Surrogate-model predictions

At the ML-HSE06 hybrid DFT level, Re on Hf's site next to Si on Hf's site in HfO2 in Pca21 (remark: shallow levels aren't counted) shows a (3-/4-) transition level above the valence band of 5.42 eV. At the ML-predicted HSE06 hybrid DFT level, a fluorine–selenium defect pair (FAs–SeAs) in GaAs (gallium arsenide) (remark: shallow levels aren't counted) shows a (1+/1-) transition level above the valence band of 1.03 eV. At the ML-predicted HSE06 hybrid DFT level, an arsenic–sulfur defect pair (AsSi–SC) in 4H-silicon carbide shows an Eb for EF at midgap (energy cost of separating the pair) of -1.16 eV. At the ML-estimated HSE06 hybrid DFT level, Te on O's site next to a vacancy of O in monoclinic ZrO2 in P21/c (remark: shallow levels aren't counted) shows a (6+/4+) transition level above the valence band of 0.64 eV. At the ML-predicted HSE06 hybrid DFT level, Mn on Si's site next to N on O's site in HfSiO4 in I41/amd (remark: shallow levels aren't counted) shows a (3+/2+) triple donor level below the conduction band of 5.87 eV. At the ML-HSE06 hybrid DFT level, As on Ti's site next to Mo on Ti's site in anatase TiO2 in I41/amd (remark: shallow levels aren't counted) shows a (2+/0) transition level above the valence band of 3.24 eV. According to ML-estimated HSE06 hybrid DFT, a lanthanum–molybdenum defect pair (LaAl–MoAl) in alpha-aluminum oxide in R-3c, #167 (remark: shallow levels aren't counted) has a (1-/2-) double acceptor level above the valence band of 7.45 eV. According to surrogate r2SCAN meta-GGA, vacancy-mediated phosphorus diffusion on the silver sublattice in Ag (silver) has a migration barrier of 0.5 eV.